Neural-network predictions for known or invented materials:

## Cs2HgSnTe4 [I-42m], temperature: 300
ML-r²SCAN+rVV10 results
mean κ_lat at 300 K with no phonon–isotope scattering (r2SCAN phonon BTE): 0.61 W/(m·K)

## Cu4TiSe4 [No. 121], for T = 300 K
ML-DFT (r2SCAN) results
isotopically pure lattice thermal conductivity: 3.07 W/(m·K)